{"compound": "LiAgSb2O2Te2", "space_group": "P-4m2", "method": "ML-r²SCAN", "conduction-band effective mass [m0]": 0.269}
{"compound": "BaSc2ZnO5", "space_group": "R3", "system": "antisite scandium on the zinc sublattice, optimal growth conditions for forming the defect", "method": "ML-r2SCAN with HSE06 band edges", "remark": "further charges may be stable", "formation energy (E_F = E_g/2) [eV]": -0.25}